These calculated values have been blurred a little, so none is exact

According to approximate HSE06, an empty Sb lattice site in the first coordination shell of one Ga atom in place of a host Sb atom in zinc-blende GaSb (remark: Ga_Sb–v_Sb(0) may not be converged; Ga_Sb–v_Sb can rearrange into a lower defect) has a 0/-1 level, VBM-referenced of 0.34 eV. At the approximate HSE06 level, magnesium substituting for hafnium next to a copper atom at an interstitial site in monoclinic HfO2 in P21/c shows a thermodynamic 0/-1 level above the valence band of 3.33 eV. According to approximate HSE06, B on Si's site next to Pt on Si's site in diamond cubic Si has a binding energy for all-neutral constituents of 1.1 eV. According to approximate HSE06, the Mo_W-H_i pair in 2H-WS2 in P63/mmc has a binding energy of the neutral pair of -0.11 eV. According to approximate HSE06, B on the C sublattice next to B at a site normally held by C in 4H-SiC has a binding energy at E_F = mid-gap of -0.87 eV. According to approximate HSE06, a Zn atom occupying an Al site paired with a H atom at an interstitial site in α-Al2O3 has a +2/+1 level below the conduction band minimum of 7.28 eV. According to approximate HSE06, the interstitial Cu atom carrying total charge +2 in hafnon, HfSiO4 (unpaired electrons: 1) has a migration barrier (along [0 0 1]) of 0.31 eV. At the approximate HSE06 level, Be on the Ga site paired with an extra, interstitial F atom in wurtzite GaN in P63mc (remark: Be_Ga–F_i(+1) can rearrange into a lower defect; Be_Ga–F_i can rearrange into a lower defect) shows a transition level above valence band (+1/0) of -0.09 eV. According to approximate r2SCAN, interstitially diffusing F in fluorite-type NiSi2 has a kinetic barrier to long-range diffusion (in all three dimensions) of 1.26 eV. At the approximate HSE06 level, the Zr_Ga substitutional defect next to Ca occupying one Ga site in beta-Ga2O3 in C2/m shows a binding energy (positive if they attract) (Ca_Ga(-1) + Zr_Ga(+1) → Ca_Ga–Zr_Ga(0)) of 0.58 eV. At the approximate HSE06 level, Y replacing a Ge atom beside a Hf atom occupying a Ge site in α-quartz GeO2 in P3121 (remark: the host may rearrange around Hf_Ge–Y_Ge(+2); Y_Ge can rearrange into a lower defect; the host may rearrange around Y_Ge(+2); a lower state of Y_Ge(+2) may be missing) shows a binding energy of the complex formed via Hf_Ge(0) + Y_Ge(+2) → Hf_Ge–Y_Ge(+2) of 0.78 eV. At the approximate HSE06 level, the F_O-V_La pair in hexagonal La2O3 (remark: the host may rearrange around F_O–v_La(0); F_O–v_La can rearrange into a lower defect; the host may rearrange around v_La(-1)) shows a binding energy (attraction positive) for F_O(+1) + v_La(-1) → F_O–v_La(0) of 0.39 eV. According to approximate r2SCAN, interstitial Cr diffusion in AlAs in F-43m (zinc-blende, charge +1, unpaired electrons: 5) has an energy barrier for diffusion (excluding formation) (in all three dimensions) of 1.06 eV. According to approximate HSE06, N on the O sublattice and a single O atom replacing N side by side in sinoite (Si2N2O) has a binding energy with the Fermi level at the valence band's top of -0.25 eV. According to approximate HSE06, a vacancy left by a missing Mo atom and Se occupying one S site side by side in bulk 2H-MoS2 (remark: Se_S–v_Mo(-3) may not be converged; v_Mo(-3) may not be converged) has a binding energy (positive if they attract) (Fermi level at the conduction band's bottom) of 0.14 eV. According to approximate r2SCAN, migration of interstitial B in MgO in Fm-3m (rock-salt, charge +3) has an energy barrier for diffusion (excluding formation) (in all three dimensions) of 2.36 eV. According to approximate HSE06, a complex of an Al atom occupying a Zr site and C in place of one O atom in HfZrO4 in Pc (an ordered alloy) has a binding energy for Al_Zr(-1) + C_O(+1) → Al_Zr–C_O(0) of 1.4 eV. At the approximate HSE06 level, the In_Sn-Na_Sn complex in α-SnO in P4/nmm shows a reaction energy gain for In_Sn(-1) + Na_Sn(-1) → In_Sn–Na_Sn(-2) of -0.04 eV. According to approximate HSE06, chlorine on the oxygen site next to substitutional sodium on the copper sublattice in cuprite Cu2O has a binding energy (positive if they attract) (Fermi level at mid-gap) of 0.49 eV. At the approximate HSE06 level, the +2 state of interstitially diffusing Ca in AlN in P63mc (wurtzite) shows an activation energy for migration (within the (0 0 1) plane) of 0.98 eV. At the approximate HSE06 level, an O_C substitution paired with an O atom occupying a C site in diamond shows a complex binding energy, O_C(-1) + O_C(-1) → O_C–O_C(-2) of 3.95 eV. According to approximate HSE06, B(i) carrying total charge +1 in zinc-blende ZnSe has a migration enthalpy (in all three dimensions) of 0.77 eV. At the approximate HSE06 level, the Al_Si-Mg_Si pair in β-Si3N4 (remark: the host may rearrange around Al_Si–Mg_Si(+1)) shows a binding energy of the +1 complex of 0.75 eV. According to approximate HSE06, a complex of the Ga_Zr substitutional defect and substitutional Ta on the Zr site at nearest-neighbour separation in monoclinic ZrO2 in P21/c has a ε(0/-1) above the valence band maximum of 5.25 eV. At the approximate HSE06 level, the 1NN complex of one Mg atom in place of a host In atom with the V_O defect in bixbyite In2O3 shows a transition level above valence band (+2/+1) of -0.35 eV. According to approximate HSE06, the P_Ge-S_Ge complex in diamond-cubic Ge (remark: at or just beyond a band edge in HSE06) has a +1/-1 ionization level above the VBM of 1.01 eV. According to approximate r2SCAN, vacancy-assisted Cr on Ru sites (with V_Ru) in Ru (hcp) has a migration barrier (in all three dimensions) of 2.29 eV. At the approximate r2SCAN level, interstitial Al diffusion in ZnTe in F-43m (zinc-blende, charge +3) (remark: In r2SCAN a form with the displaced host atom further from the guest, or the host further rearranged, lies up to 0.5 eV below the lowest compact form) shows a migration energy (in all three dimensions) of 0.54 eV. According to approximate r2SCAN, vacancy-mediated Si_Ta (V_Ta partner) in TaN (WC-type) has a migration barrier (within the (0 0 1) plane) of 3.4 eV.